crystal & space group & theory & static ε$_{r}$ \\
\hline
Mg$_{2}$GeSiN$_{4}$ & #82 & ML-DFT (r2SCAN) & 8.5 \\
IrAsSe & P213 & ML-DFT (r2SCAN) & 18.8 \\
GeAs$_{2}$Te$_{4}$ & #62 & ML-r2SCAN and r2SCAN+rVV10 & 92 \\
AgMg2GaS4 & I-42m & ML-DFT (r2SCAN) & 7.3 \\
AgZnRhS3 & Cm & ML-r2SCAN and r2SCAN+rVV10 & 12.8 \\
Ca$_{12}$Ti$_{2}$Co$_{2}$SnO$_{22}$ & #2 & ML-r2SCAN+U and HSE06 & 19.4 \\
Zn$_{2}$I$_{3}$Cl$_{3}$ & #5 & ML-r2SCANh & 6.27 \\
Na$_{4}$Sr$_{3}$TiGeN$_{6}$ & #11 & ML-r2SCANh & 14.2 \\
Cr$_{2}$ZnF$_{8}$ & #14 & ML-DFT (r2SCAN) & 5.93 \\
K$_{2}$CoO$_{3}$ & #67 & ML-r2SCAN and PBEsol & 10.7 \\
SrAl$_{2}$SnO$_{6}$ & #148 & ML-DFT (r2SCAN) & 9.2 \\
Li$_{5}$Ca$_{6}$Cl$_{16}$F & #225 & ML-r2SCAN and r2SCAN+rVV10 & 7.2 \\
RbPaV$_{2}$O$_{8}$ & #164 & ML-DFT (r2SCAN) & 10.5 \\
K$_{3}$BaCu$_{7}$S$_{6}$ & #12 & ML-r2SCAN and r2SCAN+rVV10 & 11.7 \\
Na$_{2}$CoV$_{2}$O$_{7}$ & #113 & ML-r2SCAN+U and HSE06 & 6.7 \\
LaEr$_{3}$C$_{3}$ & #161 & ML-HSEsol & 66 \\
AuGeNbO$_{5}$ & #14 & ML-DFT (r2SCAN) & 15.0 \\
VMnFeO$_{6}$ & #163 & ML-r2SCAN+U and HSE06 & 58.9 \\
Zn4YGaO7 & P63/mmc & ML-DFT (r2SCAN) & 11.2 \\
GdY3(PO4)4 & Cm & ML-DFT (r2SCAN) & 9.8 \\
LiMgCl3 & Pbca & ML-DFT (r2SCAN) & 8.2 \\
LaCoO3 & Pnma & ML-r2SCAN+U & 28.0 \\
Ba$_{2}$MgZnNi$_{2}$F$_{12}$ & #14 & ML-r2SCAN+U and HSE06 & 8.2 \\
CdSn$_{3}$GeTe$_{2}$S$_{3}$ & #156 & ML-r2SCANh & 56.3 \\